Estimates for ideal, clean interfaces

Within ML-estimated r2SCAN+rVV10, the Sr<sub>3</sub>Ti<sub>2</sub>O<sub>7</sub>(001) (I4/mmm)/ZnSe(110) (F-43m) interface is found to have a work per unit area to separate the interface into two free surfaces of 0.67 J/m^2.
Within ML-estimated r2SCAN+rVV10, the ZnS(110) (F-43m)/Ca<sub>3</sub>SiO(100) (Pnma) interface is found to have a work per unit area to separate the interface into two free surfaces of 1.38 J/m^2.
the LaZn(111) (Pm-3m)/ZrW<sub>2</sub>(111) (Fd-3m) interface was studied in ML-estimated r2SCAN+rVV10, where its work per unit area to separate the interface into two free surfaces equals 4 J/m^2.
the TaS<sub>3</sub>(10-1) (P2<sub>1</sub>/m)/MgBr<sub>2</sub>(0001) (P-3m1) interface was studied in ML-estimated r2SCAN+rVV10 (remark: this method failed a lab check: work of separation), where its work per unit area to separate the interface into two free surfaces equals 0.16 J/m^2.
Within ML-estimated r2SCAN+rVV10, the Ta<sub>2</sub>C(0001) (P-3m1)/Ga<sub>2</sub>O<sub>3</sub>(01-12) (R-3c) interface (remark: this method failed a lab check: work of separation) is found to have a work per unit area to separate the interface into two free surfaces of 3.43 J/m^2.
the Co<sub>2</sub>FeAl(110) (Fm-3m)/MgAl<sub>2</sub>O<sub>4</sub>(100) (Fd-3m) interface was studied in ML-estimated r2SCAN+rVV10 (remark: this method failed a lab check: work of separation), where its work per unit area to separate the interface into two free surfaces equals 1.51 J/m^2.
the TaRu(101) (P4/mmm)/La<sub>2</sub>GeI<sub>2</sub>(0001) (R-3m) interface was studied in ML-estimated r2SCAN+rVV10 (remark: this method failed a lab check: work of separation), where its work per unit area to separate the interface into two free surfaces equals 0.45 J/m^2.
Within ML-estimated r2SCAN+rVV10, the HoRh(111) (Pm-3m)/InSe(0001) (P6<sub>3</sub>/mmc) interface (remark: this method failed a lab check: work of separation) is found to have a work per unit area to separate the interface into two free surfaces of 1.51 J/m^2.
the NbP(101) (I4<sub>1</sub>md)/Ti<sub>3</sub>Al(0001) (P6<sub>3</sub>/mmc) interface was studied in ML-estimated r2SCAN+rVV10, where its work per unit area to separate the interface into two free surfaces equals 4.15 J/m^2.
the YAg(111) (Pm-3m)/TaRu(101) (P4/mmm) interface was studied in ML-estimated r2SCAN+rVV10, where its work per unit area to separate the interface into two free surfaces equals 3.02 J/m^2.
the LaPt<sub>2</sub>(111) (Fd-3m)/Ba<sub>3</sub>V<sub>2</sub>O<sub>8</sub>(0001) (R-3m) interface was studied in ML-estimated r2SCAN+rVV10 (remark: this method failed a lab check: work of separation), where its work per unit area to separate the interface into two free surfaces equals 1.75 J/m^2.
the YPt<sub>3</sub>(100) (Pm-3m)/Ca<sub>3</sub>PN(100) (Pm-3m) interface was studied in ML-estimated r2SCAN+rVV10 (remark: this method failed a lab check: work of separation), where its work per unit area to separate the interface into two free surfaces equals 2.67 J/m^2.
the ScPt<sub>3</sub>(100) (Pm-3m)/SrO(100) (Fm-3m) interface was studied in ML-estimated r2SCAN+rVV10 (remark: this method failed a lab check: work of separation), where its work per unit area to separate the interface into two free surfaces equals 1.05 J/m^2.
P42/mnm IrO2(100) on P4mm BaTiO3(110) was studied in ML-estimated r2SCAN+rVV10 (remark: this method failed a lab check: work of separation), where its work per unit area to separate the interface into two free surfaces equals 2.18 J/m^2.
Within ML-estimated r2SCAN+rVV10, Fm-3m Ir(111) on I4/mcm Hf2Ge(112) is found to have a work per unit area to separate the interface into two free surfaces of 4.77 J/m^2.
the LaPb<sub>3</sub>(111) (Pm-3m)/CaMg<sub>2</sub>N<sub>2</sub>(0001) (P-3m1) interface was studied in ML-estimated r2SCAN+rVV10 (remark: this method failed a lab check: work of separation), where its work per unit area to separate the interface into two free surfaces equals 1.11 J/m^2.
Within ML-estimated r2SCAN+rVV10, the AuSn(10-10) (P6<sub>3</sub>/mmc)/Co(111) (Fm-3m) interface is found to have a work per unit area to separate the interface into two free surfaces of 2.35 J/m^2.
the AlTi<sub>4</sub>N<sub>3</sub>(0001) (P6<sub>3</sub>/mmc)/MgBe<sub>2</sub>N<sub>2</sub>(0001) (P-3m1) interface was studied in ML-estimated r2SCAN+rVV10 (remark: this method failed a lab check: work of separation), where its work per unit area to separate the interface into two free surfaces equals 3.61 J/m^2.
Within ML-estimated r2SCAN+rVV10, the ZnSiO<sub>3</sub>(100) (C2/c)/LaAlO<sub>3</sub>(0001) (R-3c) interface is found to have a work per unit area to separate the interface into two free surfaces of 1.7 J/m^2.
P4/mmm TaRu(101) on P21/m NbSe3(10-1) was studied in ML-estimated r2SCAN+rVV10, where its work per unit area to separate the interface into two free surfaces equals 1.92 J/m^2.
the LaZn(110) (Pm-3m)/La(0001) (P6<sub>3</sub>/mmc) interface was studied in ML-estimated r2SCAN+rVV10, where its work per unit area to separate the interface into two free surfaces equals 1.73 J/m^2.
the PdCoO<sub>2</sub>(01-12) (R-3m)/Zr<sub>3</sub>Te(101) (I-4) interface was studied in ML-estimated r2SCAN+rVV10, where its work per unit area to separate the interface into two free surfaces equals 3.65 J/m^2.
Within ML-estimated r2SCAN+rVV10, the ZrW<sub>2</sub>(100) (Fd-3m)/AuBr(001) (P4<sub>2</sub>/ncm) interface (remark: this method failed a lab check: work of separation) is found to have a work per unit area to separate the interface into two free surfaces of 1.93 J/m^2.
C2/m NbTe2(20-1) on Fm-3m CdF2(111) was studied in ML-estimated r2SCAN+rVV10 (remark: this method failed a lab check: work of separation), where its work per unit area to separate the interface into two free surfaces equals 0.4 J/m^2.